Approximate values: calculated results with some random noise added.

Modelling the complex formed by Hf-site Si and O-site N (Si(Hf)–N(O)) in o-HfO₂ (#29) with approximate HSE06 hybrid DFT, one finds that the (3+/+) thermodynamic transition level above the valence band edge is about 2.61 eV.
For the ΔEc (β-Ga₂O₃ relative to β-Al₀.₇₅Ga₁.₂₅O₃) of a β-Ga₁.₂₅Al₀.₇₅O₃/β-Ga₂O₃ heterostructure, coherently strained to (2̄01)-oriented β-Al₀.₂₅Ga₁.₇₅O₃, approximate dielectric-dependent hybrid + SOC yields about -0.6 eV.
Next is Ni₃Ge in contact with ZnO(0001̄) (remark: this method failed its lab check), where approximate r2SCAN with HSE06 band edges puts the Schottky barrier to the valence band at 2.67 eV.
In the case of Pd migration by the interstitial mechanism in HfO2 (Pca21, polar orthorhombic, charge 0), the migration energy along [0 0 1] from approximate HSE06 hybrid DFT is 0.85 eV.
Property: energy of the highest saddle point for an impurity jump; system: vacancy-assisted diffusion of substitutional Pd on Ni sites in fluorite-type NiSi₂ (#225) (remark: In r2SCAN the search met a form with two or more host atoms on other elements' sites, 2.0 eV under the path's top); approximate r2SCAN meta-GGA value: 2.9 eV.
For interstitial Cu at the Ge/Si₀.₂₅Ge₀.₇₅(001) interface (at a coverage of 1.59 × 10¹⁴ atoms cm⁻²) (remark: another sort of site lies lower; the alloy is an ordered stand-in), we find the approximate r2SCAN meta-GGA energy on the substitutional site in the interior of Ge relative to the main interface site to be about -0.55 eV.
Entry for a Ga₀.₀₆₂₅In₀.₉₃₇₅P/Ga₀.₁₈₇₅In₀.₈₁₂₅P heterostructure, coherently strained to (110)-oriented InP: approximate HSE06 + SOC ΔEc (In₀.₈₁₂₅Ga₀.₁₈₇₅P relative to In₀.₉₃₇₅Ga₀.₀₆₂₅P) = about -0.05 eV.
In the approximate PBE0 description of Hf on Si's site next to Mg on Si's site in α-quartz SiO2 (P3221) (remark: the host may rearrange around Hf_Si–Mg_Si(0); the host may rearrange around Mg_Si(0)), the association energy ((Hf(Si)-Mg(Si))⁰ from Hf(Si)⁰ + Mg(Si)⁰, > 0 is attractive) is about 2.12 eV.
Question: For carbon substituted for germanium or silicon at the interface of Si₀.₅Ge₀.₅ grown on Si(110) (at a coverage of 0.6 × 10¹⁴ atoms cm⁻²) (remark: the alloy is an ordered stand-in), what is the solute segregation energy ΔE_seg referenced to a bulk-like site in Si in approximate r2SCAN meta-GGA? Answer: -0.08 eV.
